Machine-learning estimates, not calculations

cubic TiNiSn(110) deposited on orthorhombic Ag2SeO4(011) was studied in ML-estimated r2SCAN+rVV10, where its separation work equals 2.6 J/m2.
CoAl(110) on top of C49-type TiSi2(001) was studied in ML-estimated r2SCAN+rVV10 (remark: this method has passed no lab check, and failed one on pairs that react), where its ideal work of separation (W_sep) equals 3.44 J/m2.
Within ML-estimated r2SCAN+rVV10, cubic SrTiO3(100) deposited on tetragonal BaCu2O2(001) is found to have a separation work of 2.58 J/m2.
Within ML-estimated r2SCAN+rVV10, bcc Li(110) deposited on cubic ScSe(100) is found to have a separation work of 0.84 J/m2.